* amorphous Si0.66Al0.26Y0.08O1.83: ML-r2SCAN with HSE06's shift (remark: a learned potential made the glass; this method failed a lab check) predicted optical band gap Eg from the Tauc plot 6.65 eV
* Al0.62B0.38Ox glass: ML-r2SCAN with HSE06's shift (remark: a learned potential made the glass; this method failed a lab check) predicted optical band gap Eg from the Tauc plot 6.40 eV